# Learned estimates of DFT results

We ran ML-DFT-r2SCAN on NbCr2MoRh4 in P2/m and found that its density of states at the Fermi level is 0.675 per eV per atom.
We ran ML-r2SCAN+rVV10 and r2SCAN on rhombohedral Ca6N2Te3 in R-3c and found that its polaron mass for holes is 0.69 m₀.
When orthorhombic Ca2IrCuAl in Imm2 is calculated with ML-DFT-r2SCAN, the energy of the lowest plasmon mode is 11.1 eV.
When triclinic V3Co2Cu2P3O21 in P-1 is calculated with ML-r2SCAN+U, the valence-band separation Ev1 − Ev2 within the VBM spin channel is 0.049 eV.